All values below are estimates from a machine-learned model of what the named method would give, not calculations or measurements. Some random noise has been added.

Estimated relaxed adhesion energy (work per area to split the interface, minimized over which surface keeps the impurity) for an overlayer of magnesium(0001) on dimolybdenum carbide (111) with a sheet density of 2.0e14 H atoms per cm² at the buried interface (remark: this method has passed no lab check, and failed one on pairs that react) (ML-r2SCAN+rVV10): about 2.7 J/m².
We report the ML-r2SCAN+rVV10 work of adhesion (energy per area to part the interface into relaxed surfaces, leaving the impurity where the energy is lower) for an interface holding an amount of H equivalent to 1.71 ML between strontium(111) and W-terminated tungsten carbide (0001) (remark: this method has passed no lab check, and failed one on pairs that react) as 1.7 J/m².
Applied to tantalum hemicarbide (01-11) covered first with O at 9.2 atoms per nm² and then with chromium(110) (remark: this method has passed no lab check, and failed one on pairs that react), ML-r2SCAN+rVV10 gives the work of separation as about 2.17 J/m².
The relaxed adhesion energy (work per area to split the interface, minimized over which surface keeps the impurity) that ML-r2SCAN assigns to a layer of cadmium(0001) on a substrate of Al-terminated aluminum diboride (0001) with a sheet density of 5.5e14 B atoms per cm² sandwiched between them (remark: not checked against measurements) is about 0.35 J/m².
The separation energy per unit area (after relaxation, impurity kept on the side that minimizes the energy) for the interface between lithium(110) and zinc oxide (10-10) containing 12.9 atoms/nm² of C (remark: not checked against measurements), according to ML-r2SCAN, is 0.7 J/m².
